These calculated values have been blurred a little, so none is exact.

For a system consisting of Ca on La's site next to N on O's site in rhombohedral LaAlO3 (R-3c) (remark: the host may rearrange around Ca_La–N_O(0)), the approximate HSE06 binding energy (positive if they attract) (between neutral defects) is 0.74 eV.
Here the binding energy (positive if they attract) (between neutral defects) for a substitutional Ge dopant adjacent to an interstitial Cu atom in c-elemental silicon is given by approximate HSE06 as -0.44 eV.
For a system consisting of substitutional Mg on the Ga site adjacent to an interstitial Li atom in wurtzite gallium(III) nitride, the approximate HSE06 binding energy (positive if they attract) (between neutral defects) is 3.33 eV.
Method: approximate HSE06; property: binding energy (positive if they attract) (between neutral defects); structure: interstitial F next to interstitial H in InGaZnO4 (P2/m, an ordered alloy) (remark: F_i can rearrange into a lower defect); value: about 2.96 eV.
